Note: every value here is a machine-learned estimate of the named method's result; none was calculated or measured. Some random noise has been added.

If surrogate DFT-HSE06 is used for Sb on O's site next to interstitial C in theta-Al2O3 (C2/m), the resulting binding energy (energy cost of separating the pair) for neutral pair from neutral constituents is about 1.6 eV.
Checked the surrogate DFT-HSE06 association energy (neutral defects, > 0 is attractive) for a pair made of substitutional Pd on the Sn site and substitutional Ta on the Sn site in cassiterite (SnO$_{2}$) and got 2.11 eV.
Turning to a H$_{O}$-F$_{i}$ pair in rhombohedral perovskite LAO, the surrogate DFT-HSE06 binding energy (positive if they attract) (between neutral defects) amounts to 2.34 eV.
According to surrogate DFT-HSE06, the pair binding energy for neutral defects (> 0 is attractive) for Ba on W's site next to Bi on Se's site in 2H-WSe2 (P63/mmc) equals 0.59 eV.
For Ca on Zn's site next to interstitial Ni in ZnTe (F-43m), surrogate DFT-HSE06 gives the pair binding energy (neutral pair from neutral constituents, positive if bound) as 0.40 eV.
As for the hafnium-hydrogen pair (Hf_{i}–H_{i}) in rutile SnO2 (P42/mnm), the pairing energy for neutral defects (isolated defects minus complex) with surrogate DFT-HSE06 comes out at -0.4 eV.
The Eb (positive = bound) for neutral pair from neutral constituents that surrogate DFT-HSE06 assigns to the selenium-chlorine pair (Se_Te–Cl_i) in ZnTe is 0.22 eV.
Applied to the Fe–Na complex (Fe_Ga–Na_i) in GaP, surrogate DFT-HSE06 gives the binding energy (positive if they attract) (between neutral defects) as 0.66 eV.
Based on surrogate DFT-HSE06, the binding energy E$_b$ for neutral pair from neutral constituents (> 0 is attractive) for a defect pair of a Mo interstitial and a Nb interstitial in AlAs is estimated at 1.28 eV.
